Approximate values from a learned model.

We ran ML-r2SCAN on PtGe2 [R-3] and found that its lowest Drude plasma frequency is 4.05 eV.
When Pt2NiSrSi2 [P-3m1] is calculated with ML-r2SCAN, the lowest Drude plasma frequency is 1.46 eV.
When AgSi2Au [Pmmn] is calculated with ML-r2SCAN, the lowest Drude plasma frequency is 2.57 eV.
We ran ML-r2SCAN on Pd3MgSi2 [P-3m1] and found that its lowest Drude plasma frequency is 5.03 eV.
We ran ML-r2SCAN on CuLaF [P-6m2] and found that its lowest Drude plasma frequency is 2.25 eV.
We ran ML-r2SCAN on MgLa4Ba5 [P4/mmm] and found that its lowest Drude plasma frequency is 1.11 eV.
When Cu5Sc4Ca [P4/mmm] is calculated with ML-r2SCAN, the lowest Drude plasma frequency is 3.13 eV.
We ran ML-r2SCAN on Au2Ti6CSb [P4/mmm] and found that its lowest Drude plasma frequency is 1.51 eV.
We ran ML-r2SCAN on Pt10LaHf [Pmmm] and found that its lowest Drude plasma frequency is 3.91 eV.
We ran ML-r2SCAN on Ni8Fe2Ge [C2/m] and found that its lowest Drude plasma frequency is 4.48 eV.
We ran ML-r2SCAN on Sr2Sc4Fe9Co6Ag [P4/m] and found that its lowest Drude plasma frequency is 2.44 eV.
When Pd2HfMg3 [Pmc2_1] is calculated with ML-r2SCAN, the lowest Drude plasma frequency is 3.12 eV.
We ran ML-r2SCAN on ZnNbTa2 [P4/mmm] and found that its lowest Drude plasma frequency is 4.31 eV.
When HfSc3Pd6Pb [C2/m] is calculated with ML-r2SCAN, the lowest Drude plasma frequency is 2.69 eV.
When MgScAu4 [P4/mmm] is calculated with ML-r2SCAN, the lowest Drude plasma frequency is 5.10 eV.
We ran ML-r2SCAN on GaRu4Ti3 [Pmmm] and found that its lowest Drude plasma frequency is 3.36 eV.
We ran ML-r2SCAN on WCr9V10Mn10 [Cmcm] and found that its lowest Drude plasma frequency is 2.64 eV.
When Ga3Zn4BeBa8 [Amm2] is calculated with ML-r2SCAN, the lowest Drude plasma frequency is 1.09 eV.
When WNb5Au4 [P4/mmm] is calculated with ML-r2SCAN, the lowest Drude plasma frequency is 3.61 eV.
We ran ML-r2SCAN on Ba2HfZn2AsPd4 [Pmmn] and found that its lowest Drude plasma frequency is 1.32 eV.
When Ni2CdEuO4 [P-6m2] is calculated with ML-r²SCAN+U, the lowest Drude plasma frequency is 0.55 eV.
When AlAuZn2 [P4/mmm] is calculated with ML-r2SCAN, the lowest Drude plasma frequency is 8.08 eV.
We ran ML-r2SCAN on Mg9PdCa [P6_3/mmc] and found that its lowest Drude plasma frequency is 4.47 eV.
When Sn7Ni40InBe8 [P4/mmm] is calculated with ML-r2SCAN, the lowest Drude plasma frequency is 1.86 eV.
When GaInSr8P2 [Cmmm] is calculated with ML-r2SCAN, the lowest Drude plasma frequency is 0.85 eV.
When Y2Sc2NiRh3 [P4/mmm] is calculated with ML-r2SCAN, the lowest Drude plasma frequency is 4.44 eV.
We ran ML-r2SCAN on Ga6SrBaSi8 [Immm] and found that its lowest Drude plasma frequency is 1.64 eV.
When V3Ta [P3m1] is calculated with ML-r2SCAN, the lowest Drude plasma frequency is 2.11 eV.
We ran ML-r2SCAN on Fe5Ti4Sc [P4/mmm] and found that its lowest Drude plasma frequency is 3.42 eV.
When Sn2Zn3 [R-3m] is calculated with ML-r2SCAN, the lowest Drude plasma frequency is 7.85 eV.
When FeIn3MgS8 [Fmm2] is calculated with ML-r2SCAN, the lowest Drude plasma frequency is 0.22 eV.
When Ca2Al3AgY3 [P-62m] is calculated with ML-r2SCAN, the lowest Drude plasma frequency is 2.14 eV.